Estimated by a model fitted to DFT

surrogate r2SCAN+rVV10 predicts that γ′-Cu3Al(001) grown on cubic GaP(110) (remark: this method failed a lab check: work of separation) has a W_sep of 1.5 J/m².